Estimated by a model fitted to DFT

Formula	System	Theory	Remark	E_c − ε(2+/+) [eV]
4H-SiC	complex of a Hf substitutional on Si and an O substitutional on C	surrogate HSE06	shallow levels aren't counted	1.26